# Values estimated by a neural network (not first-principles results)

We ran ML-r2SCAN+rVV10 on a dilute Sn solute in P in Cmce and found that its E_sol relative to the pure solute element is 0.9 eV.